ML estimates for real and hypothetical materials

At the ML-r2SCAN+rVV10 level, amorphous B₅₂C₁₄N₃₄ (at.%, ρ = 2.855 g/cm³) (remark: a learned potential made the glass) shows a formation energy of -0.49 eV/atom. At the ML-r²SCAN level, a neutral O-site vacancy in Y₅ON₄ in Immm (oxygen-rich environment) shows a defect formation energy of 6.55 eV. According to ML-r2SCAN+rVV10, Pmmn Cu3Sn(100) on P-4m2 HgCdTe2(001) [zincblende (100)] (remark: this method failed a lab check) has a work of separation of 0.63 J/m². At the ML-r2SCAN+rVV10 level, the Sb₄Te₃Se₃ homobilayer (remark: this method failed a lab check) shows a work of separation of 0.310 J/m². According to ML-r2SCAN+rVV10, Na2Ge2TeSe2 in R-3m has an energy of formation of -0.62 eV/atom. According to ML-r2SCAN+rVV10, P4/nmm LaOCl(001) on F-43m GaSb(100) (remark: this method failed a lab check) has a work of separation of 0.33 J/m². At the ML-HSE06 + spin-orbit coupling level, Si/Si0.59375Ge0.40625 on Si0.65625Ge0.34375(001) (remark: this method failed a lab check) shows an electron barrier from the first layer into the second of 0.34 eV. According to ML-r²SCAN, a (11-20) slab of CuTaO₃ (copper tantalum oxide) in R-3c has an ionization energy of 5.16 eV.